Machine-learning estimates, not calculations

When tetragonal InGaP2(100) [zincblende (110)]/tetragonal Si3Ge(112) [diamond structure (110)] is calculated with ML-estimated r²SCAN+rVV10, the work of separation per unit area is 2.65 J/m^2. When Fm-3m Rh(100) on C2/m TiO(20-1) is calculated with ML-estimated r²SCAN+rVV10, the work of separation per unit area is 4.18 J/m^2. We ran ML-estimated r²SCAN+rVV10 on Fm-3m Pb(111) on P63/mmc PtSn(10-10) and found that its work of separation per unit area is 1.39 J/m^2. We ran ML-estimated r²SCAN+rVV10 on fcc Au(111)/cubic Nb3Ge(111) and found that its work of separation per unit area is 3.37 J/m^2. When tetragonal YSi2(001)/hexagonal GaN(10-10) is calculated with ML-estimated r²SCAN+rVV10 (remark: this method failed a lab check: work of separation), the work of separation per unit area is 1.86 J/m^2. We ran ML-estimated r²SCAN+rVV10 on P63/mmc InGaO3(11-20) on C2/m Ga4GeO8(001) and found that its work of separation per unit area is 1.43 J/m^2. When P63/mmc Hf2S(0001) on F-43m AlAs(100) is calculated with ML-estimated r²SCAN+rVV10 (remark: this method failed a lab check: work of separation), the work of separation per unit area is 2.79 J/m^2. We ran ML-estimated r²SCAN+rVV10 on Sr(001)/LaOCl(001) (remark: this method failed a lab check: a work of adhesion's change between two substrates) and found that its interface separation energy is 0.36 J/m^2. We ran ML-estimated r²SCAN+rVV10 on Pu2C3-type Y2C3(110)/monoclinic Pt3Si(10-1) and found that its work of separation per unit area is 3.09 J/m^2. We ran ML-estimated r²SCAN+rVV10 on oP10-CrB4(100)/orthorhombic PtGe(001) and found that its work of separation per unit area is 3.46 J/m^2. We ran ML-estimated r²SCAN+rVV10 on monoclinic Pt5Se4(001)/β-Mn-type Mo3Al2C(100) and found that its work of separation per unit area is 2.46 J/m^2. We ran ML-estimated r²SCAN+rVV10 on cubic NbC(100)/cementite-type Cr3C(010) and found that its work of separation per unit area is 4.62 J/m^2. We ran ML-estimated r²SCAN+rVV10 on cubic Fe4N(100)/CsCl-type NdCd(110) and found that its work of separation per unit area is 2.97 J/m^2. We ran ML-estimated r²SCAN+rVV10 on cubic AlAs(110)/cubic BaZrO3(100) and found that its work of separation per unit area is 1.15 J/m^2. When Pt(001)/MoSi2(110) is calculated with ML-estimated r²SCAN+rVV10 (remark: this method has passed no lab check, and failed one on pairs that react), the interface separation energy is 4.71 J/m^2. When fcc Cu(110)/tetragonal Mo2B(001) is calculated with ML-estimated r²SCAN+rVV10, the work of separation per unit area is 3.85 J/m^2.